Estimated by a model fitted to DFT

cubic InP (F-43m), F atom occupying a P lattice site complexed with a Ga atom occupying a P lattice site / estimated HSE06 (remark: shallow levels aren't counted) / (+2/+1) double donor level above the valence band: 0.33 eV
monoclinic HfO2 (P21/c), Ca on Hf's site next to interstitial Na / ML-predicted HSE06 (remark: shallow levels aren't counted) / (+1/-1) transition level above the valence band: 0.96 eV
alpha-GaN, Be interstitial complexed with a Na interstitial / estimated HSE06 (remark: shallow levels aren't counted) / (+3/+1) transition level above the valence band: 2.89 eV
zincblende SiC, Se atom occupying a Si lattice site complexed with a Ni interstitial / ML-estimated HSE06 (remark: shallow levels aren't counted) / (+2/+1) double donor level above the valence band: 1.58 eV
ordered Hf0.5Zr0.5O2 (Pc), Ba atom occupying a Hf lattice site complexed with a N interstitial, modeled as an ordered alloy / ML-predicted HSE06 (remark: shallow levels aren't counted) / (-1/-3) transition level above the valence band: 2.99 eV
wurtzite AlN (P6_3mc), Mn atom occupying an Al lattice site complexed with a Re atom occupying an Al lattice site / ML-predicted HSE06 (remark: shallow levels aren't counted) / (0/-1) acceptor level above the valence band: 3.84 eV
β-Ga2O3 (C2/m), W atom occupying a Ga lattice site complexed with an Y atom occupying a Ga lattice site / ML-estimated HSE06 (remark: shallow levels aren't counted) / (+3/+2) triple donor level above the valence band: 1.8 eV
HfSiO4 (I4_1/amd), Ag atom occupying a Hf lattice site complexed with an I atom occupying an O lattice site / ML-predicted HSE06 (remark: shallow levels aren't counted) / (-2/-3) triple acceptor level above the valence band: 6.96 eV
alpha-quartz SiO2 (P3221), interstitial K next to interstitial Na / surrogate HSE06 (remark: shallow levels aren't counted) / (+2/0) transition level above the valence band: 5.13 eV
anatase TiO2 (I41/amd), Fe on Ti's site next to Si on Ti's site / ML-HSE06 (remark: shallow levels aren't counted) / (+2/+1) double donor level above the valence band: 0.66 eV
cubic Y2O3 (Ia-3), Ca on Y's site next to interstitial Li / ML-estimated HSE06 (remark: shallow levels aren't counted) / (+1/0) donor level above the valence band: 0.36 eV
InGaZnO4 (P2/m), Ag atom occupying an In lattice site complexed with an Y atom occupying a Ga lattice site, modeled as an ordered alloy / ML-estimated HSE06 (remark: shallow levels aren't counted) / (+1/0) donor level above the valence band: 0.36 eV